Surrogate-model predictions

According to ML-estimated r²SCAN+rVV10, Fm-3m LuS(100) on Im-3m W(100) has an interfacial work of separation of 2.4 J m⁻². At the ML-estimated r²SCAN+rVV10 level, Zr$_2$InN(0001) deposited on BaF$_2$(111) (remark: this method failed a lab check: work of separation) shows an interfacial work of separation of 0.58 J m⁻². At the ML-estimated r²SCAN+rVV10 level, Pm-3m HoHg(100) on P-3m1 Ta2C(0001) shows an interfacial work of separation of 3.35 J m⁻². According to ML-estimated r²SCAN+rVV10, P-31m SrSb2O6(10-12) on Fm-3m PbTe(100) has an interfacial work of separation of 0.58 J m⁻². At the ML-estimated r²SCAN+rVV10 level, Pn-3m Ag2O(110) on Immm LiC(101) shows an interfacial work of separation of 1.3 J m⁻². According to ML-estimated r²SCAN+rVV10, Cu$_2$O(111) deposited on CoCr$_2$O$_4$(111) has an interfacial work of separation of 1.34 J m⁻². According to ML-estimated r²SCAN+rVV10, Li$_3$N(10$\bar{1}$0) deposited on cubic PbTiO$_3$(110) has an interfacial work of separation of 1.76 J m⁻². According to ML-estimated r²SCAN+rVV10, R-3m Ge4As2Te7(0001) on I222 Ag2BaSnS4(010) has an interfacial work of separation of 0.28 J m⁻². According to ML-estimated r²SCAN+rVV10, TiAl(101) on rutile-type OsO$_2$(110) (remark: this method has passed no lab check, and failed one on pairs that react) has an interfacial work of separation of 4.18 J m⁻². According to ML-estimated r²SCAN+rVV10, FeNi(100) deposited on TiS$_3$(10$\bar{1}$) (remark: this method failed a lab check: work of separation) has an interfacial work of separation of 2.65 J m⁻². According to ML-estimated r²SCAN+rVV10, TaB(010) deposited on Pd(110) has an interfacial work of separation of 5.46 J m⁻². At the ML-estimated r²SCAN+rVV10 level, R-3m Sr3P2O8(0001) on R-3m KLaTe2(0001) shows an interfacial work of separation of 0.52 J m⁻². At the ML-estimated r²SCAN+rVV10 level, Cu$_2$CdSiS$_4$(110) deposited on GeSe(100) shows an interfacial work of separation of 0.32 J m⁻². At the ML-estimated r²SCAN+rVV10 level, Pm-3m TmAu(111) on Fm-3m Cs2TeBr6(111) (remark: this method failed a lab check: work of separation) shows an interfacial work of separation of 1.61 J m⁻². According to ML-estimated r²SCAN+rVV10, Fm-3m LaSe(100) on I4/m Zr5Te4(110) has an interfacial work of separation of 0.9 J m⁻². At the ML-estimated r²SCAN+rVV10 level, Cmm2 V2MoO8(010) on P21/c ZnAs2(100) shows an interfacial work of separation of 0.75 J m⁻².